Formula  Symmetry  Functional  Remark  Result
Hf2Ni on Si(001), with segregated Pt  -  ML-r2SCAN  -  interface energy -0.52 J m-2
BaₓSr₁₋ₓTiO₃ (x = 0.5)–SrₓPb₁₋ₓZrO₃ (x = 0.5) heterointerface on KTaO₃(001)  -  an ML model of a dielectric-dependent hybrid + spin-orbit coupling  this method failed a lab check  conduction band discontinuity ΔE_c (positive if higher in Sr₀.₅Pb₀.₅ZrO₃) 1.47 eV
melt-quenched amorphous As₁₃Ge₂₅Te₆₂  -  ML-r2SCAN  a learned potential made the glass  ε(0) 24.1
GeO₁₀Sc₄Ti  C2/c, No. 15  ML-r2SCAN, quasi-harmonic to first order  -  mean linear thermal expansion coefficient at 300 K from r2SCAN 6.3 ppm/K